Estimates, from a fitted model

For each compound: ML-estimated Vickers hardness [GPa]; ML-estimated formation enthalpy [eV/atom]; ML-estimated temperature of fusion [K]; ML-estimated Debye temperature θ_D [K]; ML-estimated bulk modulus [gigapascals]
Co3Ni9Si | 2.82 -0.16 1526 446 207
Ti0.7Hf0.3C | 27.1 -1.0 3406 731 239
Ir2Sc2Ni4Si | 9.1 -0.73 1701 339 196
Ni0.93Cr0.07 | 1.50 0.01 1597 464 197
ZnPt2O3 (P-3m1) | 6.9 -0.9 1572 328 212
CaIn2Ag6S7 | 1.22 -0.59 1193 200 57
Ce2Co5Ge9 | 6.5 -0.47 1394 362 125
OSe | 1.63 -0.55 496 189 18.6
SrSmCuSe3 | 2.21 -1.7 1467 226 51
Gd2.99Nd0.01Sc1.994Cr0.006Al3O12 | 12.4 -3.8 2274 571 168
ScSi12 (I4/mmm) | 8.5 -0.08 1180 556 93
Yb2V3In9 | 2.41 -0.22 1207 221 73
Ti1.4Pt0.6 | 7.5 -0.70 1812 337 182
YFeNi2O2 | 6.8 -1.7 1621 365 135
Zr0.9Hf0.1B2 | 20.4 -1.1 3430 880 239
Al3PdSiNi (Pm-3m) | 9.1 -0.57 1316 449 139